crystal & space group & system & method & remark & result \\
\hline
CdBeTe$_{2}$ & I-42d, tetragonal & hydrogen interstitial & an ML model of the study of a defect (r2SCAN, against HSE06's band edges) & further charges may be stable & defect formation energy at mid-gap under the most favorable growth conditions 1.78 eV \\
carborundum & F-43m, cubic & aluminum substituting for silicon, growth conditions most conducive to defect formation & ML-r2SCAN with HSE06 band edges & further charges may be stable & formation energy (E$_{F}$ = E$_{g}$/2) 1.10 eV \\
K$_{2}$Li$_{4}$SbAs & Pmm2, orthorhombic & antimony-on-potassium antisite defect, growth conditions most conducive to defect formation & ML-r2SCAN+rVV10 with HSE06 band edges & further charges may be stable & formation energy (E$_{F}$ = E$_{g}$/2) 1.68 eV \\
Li$_{2}$Mg$_{2}$Te$_{3}$ & Cmcm, orthorhombic & lithium-on-tellurium antisite defect, growth conditions most conducive to defect formation & ML-r2SCAN+rVV10 with HSE06 band edges & further charges may be stable & formation energy (E$_{F}$ = E$_{g}$/2) 1.70 eV \\
Mn9BeTe7Se3 & R3m & V on Mn's site, in the growth that favours it most & ML-r2SCAN+rVV10 with HSE06 band edges & further charges may be stable & formation energy (E$_{F}$ = E$_{g}$/2) 1.23 eV \\
SrCrO4 & Pnma & Cl on O's site, in the growth that favours it most & ML-r2SCAN with HSE06 band edges & further charges may be stable & formation energy (E$_{F}$ = E$_{g}$/2) 1.17 eV \\
Al4TiO8 & C2/m & interstitial O, in the growth that favours it most & ML-r2SCAN with HSE06 band edges & further charges may be stable & formation energy (E$_{F}$ = E$_{g}$/2) 3.12 eV \\
La$_{2}$Ag$_{2}$O$_{2}$TeSe & P4mm, tetragonal & fluorine substituting for tellurium, growth conditions most conducive to defect formation & ML-r2SCAN with HSE06 band edges & further charges may be stable & formation energy (E$_{F}$ = E$_{g}$/2) 1.81 eV \\
CaLaGa3S7 & P21 & F on S's site, in the growth that favours it most & ML-r2SCAN with HSE06 band edges & further charges may be stable & formation energy (E$_{F}$ = E$_{g}$/2) 0.93 eV \\
Sn$_{2}$GeSi & I-42d, tetragonal & lithium interstitial & an ML model of the study of a defect (r2SCAN, against HSE06's band edges) & further charges may be stable & defect formation energy at mid-gap under the most favorable growth conditions 0.36 eV \\
MgGa$_{2}$GeN$_{4}$ & I-42m, tetragonal & hydrogen interstitial, growth conditions most conducive to defect formation & ML-r2SCAN with HSE06 band edges & further charges may be stable & formation energy (E$_{F}$ = E$_{g}$/2) 1.27 eV \\
Zn2Si2As3P & C2 & interstitial H, in the growth that favours it most & ML-r2SCAN with HSE06 band edges & further charges may be stable & formation energy (E$_{F}$ = E$_{g}$/2) 1.81 eV \\
Cd$_{2}$TeSe & P-4m2, tetragonal & indium substituting for tellurium, growth conditions most conducive to defect formation & ML-r2SCAN+rVV10 with HSE06 band edges & further charges may be stable & formation energy (E$_{F}$ = E$_{g}$/2) 1.68 eV \\
ZnSiO3 & C2/c & P on Si's site, in the growth that favours it most & ML-r2SCAN with HSE06 band edges & further charges may be stable & formation energy (E$_{F}$ = E$_{g}$/2) -0.41 eV \\
Cu$_{2}$HgGeS$_{4}$ & Pmn2$_{1}$, orthorhombic & nitrogen interstitial & an ML model of the study of a defect (r2SCAN, against HSE06's band edges) & further charges may be stable & defect formation energy at mid-gap under the most favorable growth conditions 3.65 eV \\
Ba$_{2}$Ge & Pnma, orthorhombic & strontium substituting for barium, growth conditions most conducive to defect formation & ML-r2SCAN with HSE06 band edges & further charges may be stable & formation energy (E$_{F}$ = E$_{g}$/2) 0.02 eV \\